Estimated by a model fitted to DFT

MoSi₂(101) [I4/mmm] covered by Mo₂N(100) [I4₁/amd] by estimated r2SCAN+rVV10 => separation work 3.21 J/m²
ThN(100) [Fm3̄m] covered by LaBi(100) [Fm3̄m] by estimated r2SCAN+rVV10 => separation work 1.18 J/m²
ScPO₄(110) [I4₁/amd] covered by TiO₂(100) [P4₂/mnm] by estimated r2SCAN+rVV10 => separation work 1.42 J/m²
CaF₂(111) [Fm3̄m] covered by Hf(101̄0) [P6₃/mmc] by estimated r2SCAN+rVV10 (remark: this method failed a lab check: work of separation) => separation work 1.04 J/m²
LaOF(100) [P4/nmm] covered by BiTi₈O₇(010) [Cmmm] by estimated r2SCAN+rVV10 (remark: this method failed a lab check: work of separation) => separation work 1.07 J/m²
Fm-3m Ag(110) on I41/amd MoB(001) by estimated r2SCAN+rVV10 => separation work 2.25 J/m²
NbO(110) (niobium monoxide structure)/Au(001) interface by estimated r2SCAN+rVV10 (remark: this method has passed no lab check, and failed one on pairs that react) => ideal work of separation (W_sep) 2.6 J/m²
P63/mmc La(0001) on Pm-3m AuZn(110) by estimated r2SCAN+rVV10 => separation work 2.62 J/m²
In(001) [I4/mmm] covered by Mo₂GaC(101̄2) [P6₃/mmc] by estimated r2SCAN+rVV10 => separation work 1.95 J/m²
Cmcm TaB(001) on R-3m SrSn2As2(0001) by estimated r2SCAN+rVV10 => separation work 1.59 J/m²
Fd-3m LaMg2(110) on P21/m TiS3(001) by estimated r2SCAN+rVV10 (remark: this method failed a lab check: work of separation) => separation work 2.17 J/m²
ZnTe(110) [F4̄3m] covered by HfZrO₄(001) [P2₁] [ferroelectric hafnia (100)] by estimated r2SCAN+rVV10 => separation work 0.42 J/m²
Pm-3m AuZn(100) on Pm-3m ThRh3(110) by estimated r2SCAN+rVV10 => separation work 3.83 J/m²
LaGa₂(101̄1) [P6/mmm] covered by CaAg(010) [Cmcm] by estimated r2SCAN+rVV10 => separation work 1.46 J/m²
Hf₃Te₂(001) [I4/mmm] covered by HfGe₂(001) [Cmcm] by estimated r2SCAN+rVV10 => separation work 0.68 J/m²
R-3m Bi2Se3(0001) on Fm-3m BaTe(100) by estimated r2SCAN+rVV10 => separation work 0.34 J/m²